Rough figures, taken from calculations and perturbed at random.

In approximate hybrid DFT (HSE06), the binding energy E_b for neutral pair from neutral constituents (> 0 is attractive) associated with a scandium substitutional on silicon adjacent to a scandium substitutional on silicon in 4H-silicon carbide is about 0.01 eV.
System: C on O's site next to Ge on Al's site in alpha-Al2O3 (R-3c); functional: approximate hybrid DFT (HSE06); binding energy E_b for neutral pair from neutral constituents (> 0 is attractive): about 4.48 eV.
Entry for a germanium substitutional on yttrium adjacent to a silicon substitutional on yttrium in cubic yttria (Ia-3, no. 206): approximate hybrid DFT (HSE06) binding energy E_b for neutral pair from neutral constituents (> 0 is attractive) = about 3.16 eV.
In approximate hybrid DFT (HSE06), the binding energy E_b for neutral pair from neutral constituents (> 0 is attractive) associated with a zinc divacancy in zinc(II) oxide (remark: the host may rearrange around v_Zn–v_Zn(0)) is about 1.5 eV.
For a beryllium substitutional on gallium adjacent to a titanium substitutional on gallium in β-gallium(III) oxide, the approximate hybrid DFT (HSE06) binding energy E_b for neutral pair from neutral constituents (> 0 is attractive) is 3.60 eV.
With the approximate hybrid DFT (HSE06) functional, the binding energy E_b for neutral pair from neutral constituents (> 0 is attractive) for a hafnium substitutional on indium adjacent to a tin substitutional on gallium in IGZO (P2/m, no. 10, long-range-ordered alloy) (remark: Hf_In–Sn_Ga(+2) can rearrange into a lower defect) works out to about 0.1 eV.
Using approximate hybrid DFT (HSE06), we find that the binding energy E_b for neutral pair from neutral constituents (> 0 is attractive) for a germanium substitutional on yttrium adjacent to a germanium substitutional on yttrium in cubic yttria is 1.6 eV.
For a tantalum substitutional on tin adjacent to a tin vacancy in cassiterite (stannic oxide) (remark: the host may rearrange around Ta_Sn–v_Sn(0); Ta_Sn–v_Sn can rearrange into a lower defect; v_Sn(0) can rearrange into a lower defect; the host may rearrange around v_Sn(0); v_Sn can rearrange into a lower defect), the binding energy E_b for neutral pair from neutral constituents (> 0 is attractive) expected from approximate hybrid DFT (HSE06) is about 3.32 eV.
Estimated binding energy E_b for neutral pair from neutral constituents (> 0 is attractive) for C on Ge's site next to a vacancy of Ge in diamond-cubic Ge (Fd-3m) (approximate hybrid DFT (HSE06)): 0.4 eV.
In the approximate hybrid DFT (HSE06) description of a magnesium substitutional on boron adjacent to a boron vacancy in c-boron nitride (remark: Mg_B–v_B(0) can rearrange into a lower defect; Mg_B–v_B can rearrange into a lower defect), the binding energy E_b for neutral pair from neutral constituents (> 0 is attractive) is 1.51 eV.
Using approximate hybrid DFT (HSE06), we find that the binding energy E_b for neutral pair from neutral constituents (> 0 is attractive) for a lanthanum substitutional on hafnium adjacent to interstitial hydrogen in ordered Hf0.5Zr0.5O2 (Pc, no. 7, long-range-ordered alloy) is 4.7 eV.
Approximate hybrid DFT (HSE06) | a scandium substitutional on hafnium adjacent to a scandium substitutional on hafnium in ordered Hf0.5Zr0.5O2 (Pc, no. 7, long-range-ordered alloy) | binding energy E_b for neutral pair from neutral constituents (> 0 is attractive) | about 0.9 eV
We report the approximate hybrid DFT (HSE06) binding energy E_b for neutral pair from neutral constituents (> 0 is attractive) for N on O's site next to P on Si's site in alpha-quartz SiO2 (P3221) as 5.1 eV.
Using approximate hybrid DFT (HSE06), we find that the binding energy E_b for neutral pair from neutral constituents (> 0 is attractive) for a tin substitutional on indium adjacent to an indium vacancy in CuAu-type In0.5Ga0.5As (long-range-ordered alloy) (remark: Sn_In–v_In can rearrange into a lower defect; v_In can rearrange into a lower defect) is about 0.94 eV.
System: a magnesium substitutional on gallium adjacent to a native gallium interstitial in beta-gallium(III) oxide (C2/m, no. 12); functional: approximate hybrid DFT (HSE06); binding energy E_b for neutral pair from neutral constituents (> 0 is attractive): 3.86 eV.
